{"formula": "monoclinic ordered Cs0.75Rb0.75Na0.5ThS3", "sg": "C2/m, monoclinic", "xc": "an ML model of an optimally tuned hybrid with spin-orbit coupling", "estimated VBM–CBM gap [eV]": 4.01}